# Output of a DFT surrogate for known or invented materials

| Formula | Symmetry | System | Functional | Tunnelling contribution as a percentage of thermal conductivity |
|---|---|---|---|---|
| NiMg2N2 | I4/mmm | 300 K | ML-r2SCAN meta-GGA | 0.9 |